Neither calculated nor measured, every value below is a machine-learned model's estimate of what the named method would find. Some random noise has been added.

Within the surrogate HSE approximation, the binding energy of the complex (neutral pair from neutral constituents, energy released on pairing) for a nearest-neighbor O_Sb–N_i pair in zinc-blende GaSb (#216) takes the value about 1.1 eV.
The interfacial dopant segregation energy that surrogate r²SCAN assigns to an interface between CoSi₂ and SiGe (001) containing interstitial platinum (remark: an idealized interface) is -2.9 eV.
Our surrogate r²SCAN estimate of the relaxed adhesion energy (work per area to split the interface, minimized over which surface keeps the impurity) for the V (110)-on-Zr-terminated 211 MAX-structured Zr₂SnC (0001) interface carrying oxygen at 1/2 monolayer coverage (remark: not checked against measurements) is 2.6 J/m2.
According to surrogate r²SCAN, the interface segregation energy (referenced to the dopant inside the semiconductor, negative if the best interface site attracts it) for a substitutional phosphorus atom at the buried interface of YIn (relaxed from COD 1539397)-covered Si (111) (remark: an idealized interface) equals -1.68 eV.
Evaluating the binding energy E_b (neutral pair from neutral constituents, > 0 is attractive) for Al in an interstitial position next to substitutional Mg on the W site in 2H-WSe2 with surrogate HSE gives about 1.91 eV.
Q: What is the surrogate r²SCAN segregation energy (final minus initial energy as the dopant leaves the semiconductor interior for the best interface site) for one silver atom in an interstitial position at the buried interface of Zr₃Ga₂-covered Si (001) (remark: an idealized interface)? A: -1.1 eV.
